# Predictions of a model fitted to DFT for possibly hypothetical materials

Mg₂Ge₄P₄S₁₃O (R3m)
functional: ML-r2SCAN meta-GGA
second-order elastic constant C33: 43 GPa